Estimates, from a fitted model

# ML-estimated volume modulus [GPa]; ML-estimated isotropic shear modulus [GPa]; ML-estimated atomic volume [Å³]; ML-estimated melting temperature [kelvins]; ML-estimated modulus of elasticity [GPa]
Er2Ge4N6C, 120, 72, 13.62, 1600, 180
K3TiBr7, 12.8, 6.3, 33.0, 710, 17
In0.539Nb3Te3.95Se0.05 (P63/m), 73, 37.4, 24.7, 1600, 90
Ti2Cu0.03Al20.17 (Fd-3m, cubic), 84, 44.9, 16.88, 1100, 120
TaBi (P-62m, hexagonal), 84, 43.0, 22.9, 1600, 110
K9Li4Cr6BO26, 28.9, 14.3, 15.43, 940, 36
NiH2TeO5 (C2/c, monoclinic), 89, 47.8, 9.63, 1100, 120
Mg0.997Al1.998Cr0.002Mn0.003Se4, 45.4, 22.3, 24.0, 1400, 58
CoHg2SbO4, 57, 21.7, 16.24, 1000, 57
Al0.61Mn0.39AsO4, 48.1, 30.6, 13.70, 1200, 74
NdB2Pd2, 143, 51, 14.34, 1600, 140
Rb2Ce(PO4)2, 47.3, 24.9, 16.53, 1300, 64
dinickel germanide (Ni2Ge) (Fm-3m, cubic), 176, 47.6, 11.62, 1300, 130
Bi6Co4S13, 45.6, 22.4, 21.8, 1100, 57
Zn2O3N, 66, 22.2, 12.57, 980, 60
TlInS0.03Te1.97, 20.3, 14.1, 32.3, 1000, 35
Fe2Ir, 199, 86, 13.11, 1800, 220
TiOs2, 303, 118, 15.01, 2600, 310
LiEuF3, 71, 40.3, 12.11, 1300, 100
CaMn(GeS3)2, 40.4, 20.6, 22.2, 1100, 52
Cd0.998Mn0.002CO3, 99, 35.2, 11.37, 1300, 90
CoGdIr, 152, 60, 16.94, 1800, 160
Cd0.96Mn0.04O2H2, 42.6, 20.2, 9.84, 840, 52
PdVO4, 72, 35.6, 12.18, 1200, 90
ScHCl2, 29.2, 20.0, 18.73, 950, 51
BaNiNCl (P4/nmm, tetragonal), 49.9, 24.9, 20.2, 1300, 66
CaCrS4, 47.6, 20.9, 21.3, 1200, 53
NdTaPb2O6, 104, 49.2, 15.04, 1800, 120
YCo4P12, 152, 111, 14.06, 1600, 270
NH4P4O6Cl (P6/mmm, hexagonal), 18.3, 11.6, 13.12, 480, 29
CoIO2, 64, 31.8, 15.60, 1200, 80
Cu3Bi2, 71, 25.6, 18.88, 810, 72